Estimates for ideal, clean interfaces

ML-predicted r²SCAN+rVV10 run on Ta2Si (101) on NbGe2 (10-10) finished: work of separation = 3.65 J/m²
ML-predicted r²SCAN+rVV10 run on Ag2SO4 (011) on orthorhombic SrZrO3 (001) finished: work of separation = 1.41 J/m²
ML-predicted r²SCAN+rVV10 run on Im-3m Mo(100) on Pca21 HfO2(110) (remark: this method failed a lab check: work of separation) finished: work of separation = 2.28 J/m²
ML-predicted r²SCAN+rVV10 run on PbF2 (110) on Rb2SnCl6 (110) finished: work of separation = 0.2 J/m²